## In3LiAs2S2 (No. 115), (111) slab
ML-r²SCAN results
ionization energy: 5.36 eV

## TiZr3O (No. 221)
ML-r2SCAN+rVV10 results
shear modulus: 73 GPa

## Na2TiGe2O7 (P-1), Ti on Ge's site
ML-r2SCAN with HSE06 band edges results
remark: further charges may be stable
transition level above valence band (0/-1): 4.62 eV

## Cu(111) on BaWO4(001) (scheelite structure)
ML-r2SCAN+rVV10 with HSE06 band edges results
electron barrier: 2.13 eV